## amorphous Si85Al9Ta6 oxide
ML-r2SCAN results
remark: a learned potential made the glass
estimated E_gap (incl. tail states): 4.4 eV

## Ga₂O₃-La₂O₃ glass (molar ratio 94:6)
ML-HSE06 results
remark: a learned potential made the glass
estimated E_gap (incl. tail states): 4.2 eV

## amorphous Ga9Si7Se70Te14
ML-HSE06 results
remark: a learned potential made the glass
estimated bandgap without tail states: 1.8 eV

## amorphous As51Ge6Se30Te13
ML-HSE06 results
remark: a learned potential made the glass
estimated bandgap without tail states: 1.8 eV

## Si₃₄Te₂₂Se₄₄ glass (at.%)
ML-HSE06 results
remark: a learned potential made the glass
estimated bandgap without tail states: 2.4 eV

## Al₂O₃–GeO₂ glass (55 mol% Al₂O₃, 45 mol% GeO₂)
ML-HSE06 results
remark: a learned potential made the glass
estimated E_gap (incl. tail states): 4.9 eV

## TiO₂–SiO₂–Sc₂O₃ glass (72.3 mol% TiO₂, 21.3 mol% SiO₂, 6.4 mol% Sc₂O₃)
ML-HSE06 results
remark: a learned potential made the glass
estimated E_gap (incl. tail states): 4.1 eV

## Al₂O₃–Ta₂O₅ glass (66 mol% Al₂O₃, 34 mol% Ta₂O₅)
ML-HSE06 results
remark: a learned potential made the glass
estimated E_gap (incl. tail states): 5.0 eV

## WO₃–Sc₂O₃–Ta₂O₅ glass (83.7 mol% WO₃, 10.5 mol% Sc₂O₃, 5.8 mol% Ta₂O₅)
ML-HSE06 results
remark: a learned potential made the glass
estimated E_gap (incl. tail states): 4.2 eV

## amorphous Sb61Al39 oxynitride with 19% N
ML-HSE06 results
remark: a learned potential made the glass
estimated E_gap (incl. tail states): 3.1 eV

## Ga₉Ge₃₄S₅₇ glass (at.%)
ML-HSE06 results
remark: a learned potential made the glass
estimated bandgap without tail states: 2.5 eV

## amorphous Sb17As83
ML-r2SCAN+D3 results
remark: a learned potential made the glass
estimated bandgap without tail states: 1.2 eV

## amorphous As39Ga12Ge49
ML-r2SCAN+D3 results
remark: a learned potential made the glass
estimated bandgap without tail states: 1.4 eV

## amorphous Si69Ta25Ti6 oxynitride with 39% N
ML-r2SCAN results
remark: a learned potential made the glass
estimated E_gap (incl. tail states): 2.2 eV

## SiO₂–Sc₂O₃–La₂O₃ glass (75.8 mol% SiO₂, 19.3 mol% Sc₂O₃, 5 mol% La₂O₃)
ML-HSE06 results
remark: a learned potential made the glass
estimated E_gap (incl. tail states): 5.7 eV

## La₂O₃–SiO₂–Al₂O₃ glass (45.9 mol% La₂O₃, 36.1 mol% SiO₂, 18 mol% Al₂O₃)
ML-HSE06 results
remark: a learned potential made the glass
estimated E_gap (incl. tail states): 5.4 eV

## Si₁₁As₄₆Sb₁₅Te₁₀Se₁₈ glass (at.%)
ML-r2SCAN+D3 results
remark: a learned potential made the glass
estimated bandgap without tail states: 1.3 eV

## SiO₂–Al₂O₃–La₂O₃ glass (84.4 mol% SiO₂, 10.4 mol% Al₂O₃, 5.2 mol% La₂O₃)
ML-HSE06 results
remark: a learned potential made the glass
estimated E_gap (incl. tail states): 5.8 eV

## Si₅As₅₃Te₃₀S₁₂ glass (at.%)
ML-r2SCAN+D3 results
remark: a learned potential made the glass
estimated bandgap without tail states: 1.2 eV

## Si₁₅As₃₂Sb₁₈Te₂₀Se₁₅ glass (at.%)
ML-HSE06 results
remark: a learned potential made the glass
estimated bandgap without tail states: 1.6 eV

## Ge₁₅Te₅₉Se₂₆ glass (at.%)
ML-r2SCAN+D3 results
remark: a learned potential made the glass
estimated bandgap without tail states: 1.1 eV

## GeO₂–MgO glass (62 mol% GeO₂, 38 mol% MgO)
ML-HSE06 results
remark: a learned potential made the glass
estimated E_gap (incl. tail states): 4.5 eV

## amorphous As79Sc21 oxynitride with 35% N
ML-HSE06 results
remark: a learned potential made the glass
estimated E_gap (incl. tail states): 3.4 eV

## amorphous Ti37Si37La26 oxide
ML-r2SCAN results
remark: a learned potential made the glass
estimated E_gap (incl. tail states): 3.3 eV